Crystal & Space group & Case & Functional & Remark & Result \\
\hline
C$_{2}$H$_{6}$ClBrO$_{4}$W$_{2}$ & P2$_{1}$/c & - & ML-r2SCAN+rVV10 & - & hole mass 8.9 m_e \\
Ag2CoZrO4 & Pmn2_1, No. 31 & - & ML-r2SCAN+U & - & hole mass 3.7 m_e \\
Cr$_{3}$RuNa$_{4}$Ge$_{4}$ & Pm & - & ML-r2SCAN meta-GGA & - & estimated band gap 0.00 eV \\
Zn$_{2}$OS & I-42d & F at the S position ($\mathrm{F_{S}}$) & ML-HSE06 hybrid DFT & further charges may be stable & transition level above valence band (+1/0) 2.56 eV \\
ScTeI & Pmmn & (001)-oriented surface & ML-r2SCAN+rVV10 & - & surface energy 0.13 J/m² \\
SmSbTe$_{3}$ & R3m & - & ML-r2SCAN+U+rVV10 & - & bulk modulus 31.6 GPa \\
HfRu on SiGe(001) & - & - & ML-r2SCAN meta-GGA & - & interface energy 1.05 J/m² \\
glassy La$_{37}$B$_{35}$Mg$_{12}$W$_{16}$ & - & - & ML-r2SCAN meta-GGA & a learned potential made the glass; the modulus is about 15% above a fully relaxed glass's & Young's modulus 51.5 GPa \\
tin monoxide (001) covered by AgMg(110) & - & - & ML-r2SCAN+rVV10 & this method failed a lab check & work of separation 0.67 J/m² \\
SnAlNaSe$_{4}$ & Imma & - & ML-r2SCAN meta-GGA & - & estimated band gap 0.48 eV \\
CuY$_{2}$SrO$_{5}$ & Pnma & (001)-oriented surface, from the bulk band edges & ML-r2SCAN meta-GGA & - & ionization potential 4.34 eV \\
C-terminated Ti$_{3}$AlC(001) covered by titanium nitride (001) & - & - & ML-r2SCAN+rVV10 & this method failed a lab check & work of separation 2.18 J/m² \\
BiIn$_{2}$ScTe$_{6}$ & R-3m & antisite Te on the Bi sublattice ($\mathrm{Te_{Bi}}$), at the allowed chemical potentials that minimize its formation energy & ML-r2SCAN+rVV10 with HSE06 band edges & further charges may be stable & formation energy with Fermi level in mid gap 0.75 eV \\
Y5Si3 on diamond(110) & - & - & ML-r2SCAN with HSE06 band edges & this method failed a lab check & electron barrier 4.15 eV \\
P-43m Cu3VS4(110) on Cmc21 Si2N2O(100) & - & - & ML-r2SCAN+rVV10 & this method failed a lab check & work of separation 1.52 J/m² \\
ZrRb$_{2}$As$_{2}$ & P-4m2 & - & ML-r2SCAN+rVV10 & - & hole mass 0.57 m_e \\
Fm-3m TaC(100) on Cmc21 ZrGeTe4(010) & - & - & ML-r2SCAN+rVV10 with HSE06 band edges & this method failed a lab check & electron barrier 0.31 eV \\
iridium electrode on amorphous hafnium silicate & - & - & ML-r2SCAN meta-GGA & a learned potential made the glass; this method failed a lab check & effective work function 5.13 eV \\
Sc$_{3}$Tc electrode on amorphous zirconia & - & - & ML-r2SCAN meta-GGA & a learned potential made the glass; this method failed a lab check & effective work function 3.57 eV \\
amorphous SiO$_{2}$/HfO$_{2}$ interface modified by an oxide layer of 75 at.% Zr and 25 at.% V on a cation basis & - & - & ML-r2SCAN meta-GGA & a learned potential made the glass; this method failed a lab check; the HfO2 is largely crystalline & threshold shift -0.144 V \\
Sb(0001) on HfC(001) (rock salt structure) & - & - & ML-r2SCAN+rVV10 & this method failed a lab check & work of separation 0.70 J/m² \\
Co2ZrO5 & Cmcm & Nb on Zr's site, in the growth that favours it most & ML-r2SCAN with HSE06 band edges & further charges may be stable & formation energy with Fermi level in mid gap 0.40 eV \\
Ir$_{6}$AgNi$_{3}$Sr$_{4}$ & I4/m & - & ML-r2SCAN meta-GGA & - & estimated band gap 0.00 eV \\
K2Si2O5 & Cc & - & ML-r2SCAN and HSE06 & - & static dielectric constant 5.71 \\
V$_{3}$Sc$_{7}$Mg$_{6}$Ge$_{5}$Se$_{28}$ & Cmc2$_{1}$ & - & ML-r2SCAN meta-GGA & - & shear modulus 24.3 GPa \\
C$_{13}$H$_{8}$ClNO$_{3}$ & P-1 & - & ML-r2SCAN+rVV10 & - & bulk modulus 14.0 GPa \\
Ba6LaFe(BO3)6 & R-3 & - & ML-HSE06 hybrid DFT & - & estimated band gap 3.81 eV \\
96.4SiO$_{2}$-3.6Y$_{2}$O$_{3}$ glass (mol%) & - & - & ML-r2SCAN meta-GGA & a learned potential made the glass & formation energy -2.97 eV/atom \\
TlLiRb$_{2}$Cl$_{6}$ & Fm-3m & (331)-oriented surface, from the bulk band edges & ML-r2SCAN+rVV10 & - & ionization potential 7.49 eV \\
ScAu–In$_{2}$AsP(001) interface & - & - & ML-r2SCAN with HSE06 band edges & this method failed a lab check & electron barrier -0.26 eV \\
Ga$_{7}$Ru$_{13}$Ti$_{8}$ & P-1 & - & ML-r2SCAN meta-GGA & - & shear modulus 110 GPa \\
HgZn$_{4}$GeTe$_{2}$Se$_{4}$ & P1 & - & ML-r2SCAN meta-GGA & - & electronic permittivity 8.8 \\